ML-r2SCAN+rVV10 predicts that a dilute Mn solute in Sb (space group R-3m) has a heat of solution ΔH_sol from the pure element of 0.6 eV.